Approximate values from a learned model (not calculations).

GaAs/In0.125Al0.875P0.875Sb0.125 on GaSb(001)
functional: ML-HSE06 + spin-orbit coupling
remark: this method failed a lab check
valence-band offset (first layer minus the second layer): 0.46 eV